{"compound": "C₂₆H₂₂CuN₄Al₁₀", "space_group": "P1̄, triclinic", "method": "ML-r2SCAN+rVV10", "E_f [eV per atom]": -0.15}
{"compound": "Ca₃YNi₈", "space_group": "R3̄, rhombohedral", "method": "ML-r2SCAN meta-GGA", "E_f [eV per atom]": -0.16}